A fitted model's guesses for possibly hypothetical materials

ML-r²SCAN run on CoAl (P4/mmm), neutral Al vacancy, Al-rich finished: E_f = 3.30 eV
ML-r²SCAN run on a-Al2O3/largely disordered La3Nb interface (remark: a learned potential made the glass; this method failed a lab check) finished: effective work function = 3.26 eV
ML-HSE run on NH4TiBO4 (Pna2_1) finished: predicted energy band gap = 4.67 eV
ML-r2SCAN with HSE06's shift run on amorphous Ti51La49 oxide (remark: a learned potential made the glass; this method failed a lab check) finished: predicted Tauc gap = 4.51 eV
ML-r²SCAN run on a-Al2O3/NbSn interface, interfacial oxygen 2 nm⁻² (remark: a learned potential made the glass) finished: work of adhesion W_ad for rigid separation = 1.25 J/m^2
ML-r2SCANh run on La5Y4SeN2O17 (Cm) finished: high-frequency dielectric constant = 4.00
ML-r2SCAN+rVV10 run on NaCdPO4 (Pnma) finished: effective mass of holes = 2.85 m₀
ML-r2SCAN+rVV10 run on K3AcZnAs2Se4(010) surface (Pc) finished: VBM depth below vacuum = 3.64 eV
ML-r²SCAN run on AuPt on amorphous Al2O3 with 7 O/nm² between them (remark: a learned potential made the glass) finished: work of adhesion W_ad for rigid separation = 1.89 J/m^2
ML-r2SCAN+rVV10 with HSE06 band edges run on Pd(111) coating on K-terminated KMgF3(001) finished: electron barrier height = 5.92 eV
ML-r²SCAN run on Mg3TiCo4 (R-3m) finished: shear modulus = 64 GPa
an ML model of the study of adsorption in HSE06 (starting from r2SCAN's structures) run on VNi (Pm-3m), (110) surface finished: adsorption energy E_ads of CO calculated with the HSE06 hybrid functional = -2.39 eV
ML-r2SCAN+rVV10 run on film of Mo(100) on Sc5Ge3(0001) (remark: this method failed a lab check) finished: work of separation per unit area = 3.91 J/m^2
ML-HSE06 with spin–orbit coupling run on InxGa1−xAs (x = 0.125)/HgxCd1−xS (x = 0.6875) on a (110) InP substrate (remark: this method failed a lab check) finished: E_c(Hg0.6875Cd0.3125S) - E_c(In0.125Ga0.875As) = -0.49 eV
ML-r²SCAN run on Sc5Sn3 on ZnO(000-1) finished: interfacial energy = -4.81 J/m^2
ML-r²SCAN run on SbSiAs4Te3 (P-3), Sb and Si on each other's sites, charge: 0 finished: energy cost of swapping two nearby atoms = 1.25 eV